Cr$_{2}$UO$_{6}$ in P4$_{2}$/mnm, tetragonal; ML-PBEsol+U; static dielectric constant 17
Ti$_{2}$Si$_{2}$PbO$_{8}$ in P2$_{1}$, monoclinic; ML-B3LYP; static dielectric constant 16
Sr$_{2}$Ge(CN$_{2}$)$_{4}$ in C2, monoclinic; ML-r2SCANh; static dielectric constant 9
Ba$_{2}$YbTaO$_{6}$ in R$\bar{3}$, rhombohedral; ML-r2SCAN and PBEsol+U; static dielectric constant 34
AuGaSiO$_{5}$ in P2$_{1}$/m, monoclinic; ML-r2SCAN+U, with HSE06's ε∞; static dielectric constant 7
Hg$_{2}$OF$_{3}$ in Imma, orthorhombic; ML-r2SCAN+U and HSE06; static dielectric constant 9
Y$_{11}$Nb$_{3}$O$_{24}$ in P1, triclinic; ML-r²SCAN; static dielectric constant 22
Ca7Sc11H7C10 in P21; ML-HSEsol; static dielectric constant 29